A neutral V_{Cu} center in Yb-Cu-Al compound YbCu4Al8 (I4/mmm, #139) (copper chemical potential at its upper limit) was studied in ML-r²SCAN, where its formation energy equals 1.06 eV.
Within ML-r2SCAN+U, the strontium nickel oxide Sr4Ni3O10 (I4/mmm, #139) is found to have a bulk modulus of 134 GPa.